Estimates for ideal, clean interfaces

## AlInN₂ (100) [wurtzite (11-20)]/HfPdSn (100) interface
estimated r2SCAN+rVV10 results
work of separation: 2.11 J/m²

## CoGa (110)/titanium aluminide (110) interface
estimated r2SCAN+rVV10 results
work of separation: 3.29 J/m²

## P-6m2 GaSe(0001) on Pm-3m RbHgF3(100)
estimated r2SCAN+rVV10 results
work of separation: 0.38 J/m²

## Fm-3m Ir(100) on I-4 ZnGa2Se4(100)
estimated r2SCAN+rVV10 results
remark: this method failed a lab check: work of separation
work of separation: 2.58 J/m²

## neodymium (0001)/Ti₃Se₄ (101̄0) interface
estimated r2SCAN+rVV10 results
work of separation: 2.01 J/m²

## CuZn (110) deposited on titanium disilicide (111) (C49 type)
estimated r2SCAN+rVV10 results
remark: this method has passed no lab check, and failed one on pairs that react
work of separation: 2.31 J/m²

## Fm-3m Cu(100) on Cmcm YGe3(010)
estimated r2SCAN+rVV10 results
work of separation: 2.69 J/m²

## rhombohedral germanium telluride (112̄0)/gadolinium stannate (110) interface
estimated r2SCAN+rVV10 results
work of separation: 0.54 J/m²

## Pm-3m LaZn(100) on Fm-3m TiN(100)
estimated r2SCAN+rVV10 results
work of separation: 1.69 J/m²

## platinum digermanide (110)/niobium diselenide (0001) interface
estimated r2SCAN+rVV10 results
work of separation: 0.6 J/m²

## zirconium oxysulfide (100)/AgLaOS (102) interface
estimated r2SCAN+rVV10 results
work of separation: 1.57 J/m²

## Pnnm CrB4(100) on Fm-3m PbF2(111)
estimated r2SCAN+rVV10 results
remark: this method failed a lab check: work of separation
work of separation: 1.7 J/m²

## CaZn₂P₂ (101̄1)/NaErS₂ (101̄1) interface
estimated r2SCAN+rVV10 results
work of separation: 0.67 J/m²

## P-6m2 NbN(10-11) on Pm-3m YMg(110)
estimated r2SCAN+rVV10 results
work of separation: 2.78 J/m²

## diyttrium carbide (0001)/Na₃OCl (100) interface
estimated r2SCAN+rVV10 results
remark: this method failed a lab check: work of separation
work of separation: 1.58 J/m²

## Fm-3m Cu(110) on Pnma SnS(100)
estimated r2SCAN+rVV10 results
remark: this method failed a lab check: work of separation
work of separation: 1.22 J/m²

## ruthenium dioxide (101)/ruthenium aluminide (110) interface
estimated r2SCAN+rVV10 results
work of separation: 3.14 J/m²

## Zr₃AlN (001)/AgLaOS (001) interface
estimated r2SCAN+rVV10 results
remark: this method failed a lab check: work of separation
work of separation: 2.41 J/m²

## niobium diantimonide (101̄)/rhodium (110) interface
estimated r2SCAN+rVV10 results
work of separation: 3.38 J/m²

## silver molybdate (110)/cubic zinc sulfide (110) interface
estimated r2SCAN+rVV10 results
work of separation: 0.87 J/m²

## Hf₃Ge₂ (110)/zirconium monosilicide (001) interface
estimated r2SCAN+rVV10 results
work of separation: 3.99 J/m²

## scandium diboride (112̄0)/Gd₃BiO₃ (001) interface
estimated r2SCAN+rVV10 results
remark: this method failed a lab check: work of separation
work of separation: 1.57 J/m²

## Ni₂In₃ (011̄1)/BaPdS₂ (010) interface
estimated r2SCAN+rVV10 results
remark: this method failed a lab check: work of separation
work of separation: 0.92 J/m²

## tantalum (110)/tantalum ditelluride (201̄) interface
estimated r2SCAN+rVV10 results
work of separation: 1.86 J/m²

## lanthanum bismuthide (100)/ScPd₃ (111) interface
estimated r2SCAN+rVV10 results
work of separation: 2.02 J/m²

## niobium (110)/ScPt (110) interface
estimated r2SCAN+rVV10 results
work of separation: 3.64 J/m²

## LaMg₂ (100)/FeAl₃Si₂ (001) interface
estimated r2SCAN+rVV10 results
work of separation: 3.04 J/m²

## SiGe (110)/potassium phosphide (0001) interface
estimated r2SCAN+rVV10 results
work of separation: 0.67 J/m²

## SmRh (110)/V₈N (100) interface
estimated r2SCAN+rVV10 results
work of separation: 3.76 J/m²

## I-4 Zr3Te(100) on C2/c Cu6Sn5(110)
estimated r2SCAN+rVV10 results
work of separation: 2.66 J/m²

## P41212 Ti5Si4(100) on R-3m NaErS2(0001)
estimated r2SCAN+rVV10 results
remark: this method failed a lab check: work of separation
work of separation: 1.2 J/m²

## indium monotelluride (111)/MgAl₂Se₄ (0001) interface
estimated r2SCAN+rVV10 results
remark: this method failed a lab check: work of separation
work of separation: 0.2 J/m²